Cs6Mg2(CO3)4(SO4) in #203 | ML-r²SCAN + spin-orbit coupling | spin splitting ΔE_VB 0.00 meV
Cs6Rb3InSb4O12 in R3 | ML-r²SCAN + spin-orbit coupling | spin splitting ΔE_VB 0.06 meV